Machine-learning estimates, not calculations

A Mo_Hf substitution next to interstitial H in polar orthorhombic HfO2 was studied in ML-estimated HSE06 (remark: shallow levels aren't counted), where its location of ε(-4/-5) above the valence band edge equals 5.62 eV. The Br_O-Hf_Sn complex in rutile SnO2 was studied in ML-HSE06 (remark: shallow levels aren't counted), where its transition level above valence band (+3/+1) equals 0.35 eV. Interstitial H and substitutional W on the Al site side by side in zinc-blende AlAs (space group F-43m) was studied in ML-HSE06 (remark: shallow levels aren't counted), where its transition level for +2/+1 relative to the VBM equals 0.76 eV. Within ML-HSE06, selenium replacing an oxygen atom paired with interstitial oxygen in α-Al2O3 (remark: shallow levels aren't counted) is found to have a thermodynamic charge transition level (+2/+1) from the valence band of 1.66 eV.